monolayer α-In2Se3 (octahedral In down) on RhTe2 | ML-r²SCAN+rVV10 with HSE06 band edges (remark: this method failed a lab check) | electron barrier -0.1 eV
1L-WSi2N4 on a platinum ditelluride electrode | ML-r²SCAN+rVV10 with HSE06 band edges (remark: this method failed a lab check) | electron barrier 1.4 eV
1L-antimonene on a magnesium (10-10) electrode | ML-r²SCAN+rVV10 with HSE06 band edges (remark: this method failed a lab check) | electron barrier 0.7 eV
1L-MoSSe (S side down) on a molybdenum (111) electrode | ML-r²SCAN+rVV10 with HSE06 band edges (remark: this method failed a lab check) | electron barrier 0.7 eV
1L-GeS on a Td-MoTe2 electrode | ML-r²SCAN+rVV10 with HSE06 band edges (remark: this method failed a lab check) | electron barrier 1.6 eV
monolayer α-In2Se3 (octahedral In down) on Au(100) | ML-r²SCAN+rVV10 with HSE06 band edges (remark: this method failed a lab check) | electron barrier -0.4 eV
monolayer SnS on Cu3Au(111) | ML-r²SCAN+rVV10 with HSE06 band edges (remark: this method failed a lab check) | electron barrier 1.0 eV
1L-h-BN on a Ta2Se electrode | ML-r²SCAN+rVV10 with HSE06 band edges (remark: this method failed a lab check) | electron barrier 2.6 eV
1L-WSSe (Se side down) on a gold (100) electrode | ML-r²SCAN+rVV10 with HSE06 band edges (remark: this method failed a lab check) | electron barrier 1.1 eV
1L-GeS on a niobium diselenide electrode | ML-r²SCAN+rVV10 with HSE06 band edges (remark: this method failed a lab check) | electron barrier 2.1 eV
1L-BiOBr on a tantalum (110) electrode | ML-r²SCAN+rVV10 with HSE06 band edges (remark: this method failed a lab check) | electron barrier -0.6 eV
1L-SnS2 on a HfSiS electrode | ML-r²SCAN+rVV10 with HSE06 band edges (remark: this method failed a lab check) | electron barrier 0.2 eV